Machine-learning estimates, not calculations

A Ga–Be defect pair (Ga$_{\mathrm{F}}$–Be$_{\mathrm{i}}$) in cubic calcium difluoride was studied in ML-estimated HSE06, where its binding energy E$_b$ (positive = bound) for Ga$_{\mathrm{F}}^{+2}$ + Be$_{\mathrm{i}}^{+2}$ ⇌ (Ga$_{\mathrm{F}}$–Be$_{\mathrm{i}}$)$^{+4}$ equals -0.79 eV.
Within ML-predicted HSE06, a Ca–Ge defect pair (CaAl–GeAl) in rhombohedral lanthanum aluminium oxide (remark: shallow levels aren't counted) is found to have a (+1/0) donor level above the valence band of 0.48 eV.
Diffusion of interstitial Sr in orthorhombic disilicon dinitride oxide (Cmc2$_1$, No. 36) (doubly positive) was studied in surrogate r2SCAN, where its migration barrier equals 1.12 eV.
A B–O defect pair (BAl–ON) in aluminium nitride was studied in estimated HSE06, where its binding energy E$_b$ (positive = bound) for B$_{\mathrm{Al}}^{0}$ + O$_{\mathrm{N}}^{-1}$ ⇌ (B$_{\mathrm{Al}}$–O$_{\mathrm{N}}$)$^{-1}$ equals 0.9 eV.
Within ML-r2SCAN, Cd migration by the vacancy mechanism in GaP (F-43m) (zinc-blende, on Ga's site, paired with a vacancy of Ga, charge -4) is found to have a migration barrier of 2.09 eV.
A F–Ge defect pair (FO–GeSn) in tetragonal tin(II) oxide was studied in surrogate HSE06, where its binding energy E$_b$ (positive = bound) for F$_{\mathrm{O}}^{+1}$ + Ge$_{\mathrm{Sn}}^{0}$ ⇌ (F$_{\mathrm{O}}$–Ge$_{\mathrm{Sn}}$)$^{+1}$ equals 0 eV.
Diffusion of interstitial He in corundum aluminum(III) oxide (R$\bar{3}$c, No. 167) (doubly positive) was studied in ML-predicted r2SCAN, where its migration barrier equals 2.65 eV.
Within ML-estimated HSE06, a vacancy–C defect pair (V$_{\mathrm{O}}$–C$_{\mathrm{i}}$) in beta-gallium sesquioxide (C2/m, No. 12) is found to have a binding energy E$_b$ (positive = bound) for Fermi level in the middle of the gap of -0.06 eV.
Within ML-estimated HSE06, Y on Si's site next to interstitial Cr in alpha-quartz SiO2 (P3221) (remark: shallow levels aren't counted) is found to have a (0/−1) acceptor level above the valence band of 5.85 eV.
Within ML-HSE06, Sc on Hf's site next to Si on O's site in monoclinic HfO2 (P21/c) is found to have a binding energy E$_b$ (positive = bound) for neutral pair from neutral constituents of 3.08 eV.
Within estimated r2SCAN, diffusion of interstitial vanadium in β-trisilicon tetranitride (P6$_3$/m, No. 176) (triply positive) is found to have a migration barrier of 0.73 eV.
A Be–Mn defect pair (Be$_{\mathrm{i}}$–Mn$_{\mathrm{i}}$) in monoclinic zirconium(IV) oxide (P2$_1$/c, No. 14) was studied in surrogate HSE06, where its binding energy E$_b$ (positive = bound) for Be$_{\mathrm{i}}^{+2}$ + Mn$_{\mathrm{i}}^{+2}$ ⇌ (Be$_{\mathrm{i}}$–Mn$_{\mathrm{i}}$)$^{+4}$ equals -0.55 eV.
C on Si's site next to F on Si's site in diamond cubic Si (Fd-3m) was studied in surrogate HSE06, where its binding energy E$_b$ (positive = bound) for C$_{\mathrm{Si}}^{0}$ + F$_{\mathrm{Si}}^{+1}$ ⇌ (C$_{\mathrm{Si}}$–F$_{\mathrm{Si}}$)$^{+1}$ equals 1.12 eV.
Within ML-estimated r2SCAN, Cu migration by the interstitial mechanism in GaN (P63mc) (wurtzite, charge +2) is found to have a migration barrier of 0.78 eV.
A Te–Cr defect pair (Te$_{\mathrm{As}}$–Cr$_{\mathrm{i}}$) in gallium monoarsenide was studied in ML-HSE06 (remark: shallow levels aren't counted), where its (+2/+1) double donor level above the valence band equals 0.57 eV.
Within ML-predicted HSE06, a B substitutional on Ga neighboring a B substitutional on Zn in monoclinic indium gallium zinc oxide (InGaZnO4) (#10) (an ordered alloy) is found to have a binding energy E$_b$ (positive = bound) for Fermi level at the valence band maximum of 0.07 eV.
A Co–Cr defect pair (Co$_{\mathrm{i}}$–Cr$_{\mathrm{i}}$) in zincblende boron monoarsenide was studied in ML-predicted HSE06, where its binding energy E$_b$ (positive = bound) for Fermi level in the middle of the gap equals 0.29 eV.
Within ML-estimated r2SCAN, Al-vacancy-assisted migration of Al-site Ta in aluminium arsenide (singly negative) is found to have a migration barrier of 2.06 eV.
Within ML-HSE06, a Mg–P defect pair (MgW–PW) in 2H-tungsten(IV) sulfide (P6$_3$/mmc, No. 194) is found to have a binding energy E$_b$ (positive = bound) for Mg$_{\mathrm{W}}^{-1}$ + P$_{\mathrm{W}}^{-1}$ ⇌ (Mg$_{\mathrm{W}}$–P$_{\mathrm{W}}$)$^{-2}$ of 0.19 eV.
Within estimated r2SCAN, N-vacancy-assisted migration of N-site Cl in hexagonal boron nitride (P6$_3$/mmc, No. 194) (triply positive) is found to have a migration barrier of 5.28 eV.
Within ML-predicted r2SCAN, diffusion of interstitial Sb in rutile germanium(IV) oxide (P4$_2$/mnm, No. 136) (net charge +5) is found to have a migration barrier of 1.96 eV.
Within ML-estimated HSE06, a P–S defect pair (PO–SO) in zinc monoxide is found to have a binding energy E$_b$ (positive = bound) for P$_{\mathrm{O}}^{+1}$ + S$_{\mathrm{O}}^{0}$ ⇌ (P$_{\mathrm{O}}$–S$_{\mathrm{O}}$)$^{+1}$ of 0.57 eV.
A Ti–vacancy defect pair (TiSi–VSi) in zircon-type ZrSiO$_4$ was studied in estimated HSE06, where its binding energy E$_b$ (positive = bound) for Ti$_{\mathrm{Si}}^{-1}$ + V$_{\mathrm{Si}}^{-4}$ ⇌ (Ti$_{\mathrm{Si}}$–V$_{\mathrm{Si}}$)$^{-5}$ equals -0.86 eV.
Within estimated HSE06, S on Si's site next to interstitial H in 4H-SiC (P63mc) is found to have a binding energy E$_b$ (positive = bound) for S$_{\mathrm{Si}}^{+1}$ + H$_{\mathrm{i}}^{-1}$ ⇌ (S$_{\mathrm{Si}}$–H$_{\mathrm{i}}$)$^{0}$ of 1.14 eV.